Estimates, from a fitted model

Columns: ML-estimated a-axis lattice constant [Å]; ML-estimated Debye temperature [K]; ML-estimated thermal conductivity λ [W m⁻¹ K⁻¹]; ML-estimated modulus of compression [GPa]
NdCr0.4Fe0.6O3 [Pm-3m]: 5.080, 480, 4.2, 177
tetragonal ClInO [P4/nmm]: 3.904, 250, 5.8, 39.5
CaF6FeMn [P-31c]: 5.900, 410, 2.3, 78
rhombohedral K2O8PbV2 [R-3m]: 6.097, 290, 1.6, 44.5
ZnMoN2 [P63/mmc]: 2.831, 570, 17, 256
tetragonal CuMn2O2P2Sr2 [I4/mmm]: 3.961, 310, 2.6, 74
LiLaH4 [I41/a]: 4.768, 450, 3.5, 48.2
tetragonal Ba3Br2Er2O5 [I4/mmm]: 4.286, 260, 1.7, 63
hexagonal AuGePr [P63mc]: 4.433, 240, 3.6, 90
cubic AgF6Mg2Mo [Fm-3m]: 7.27, 370, 1.8, 82
hexagonal GeHoRu [P63mc]: 6.64, 300, 6.9, 131
trigonal F6Li2Ta [P-31m]: 4.929, 390, 2.1, 56
tetragonal LaFe1.82Ni0.18Si2 [I4/mmm]: 4.035, 420, 5.1, 115
tetragonal ErFe6Pr6 [I4/mmm]: 6.72, 200, 2.2, 57
hexagonal CoSb2Sm6 [P-62m]: 8.56, 210, 2.1, 56
hexagonal VCrB1.6N2.4 [P6/mmm]: 3.259, 860, 20, 253
tetragonal Cd2O16Si7 [P-4b2]: 9.08, 580, 3.5, 144
rhombohedral Pt4Zr3 [R-3]: 12.70, 220, 5.3, 185
RbNiRhF6 [Fd-3m]: 9.70, 300, 1.9, 63
Cu8Si2Sb [R-3m]: 6.262, 330, 47, 120
tetragonal Rh2Si2Sr [I4/mmm]: 4.111, 350, 33, 92
tetragonal Cl6InLiNi [P42/mnm]: 5.978, 240, 1.5, 27.4
cubic KN2Nb [Fd-3m]: 6.38, 350, 6.9, 68
cubic Ag0.42Na0.58I [Fm-3m]: 8.06, 130, 0.37, 18.8